Estimates, from a fitted model

# ML-estimated incompressibility [GPa]; ML-estimated volume per atom [Å³]
BaBr2(H2O)6 is 21.2, 11.91
Au0.8958Sc0.0471O is 106, 14.41
CBr is 12.1, 21.3
CaBiFeAl2O7 is 100, 13.52
Cs2Er2ZnS5 is 39.7, 27.1
Ba0.0199Ge0.9767S is 35.8, 21.1
Ta2Zn3Te8 is 26.9, 29.1
SrZnAs2 is 55, 23.2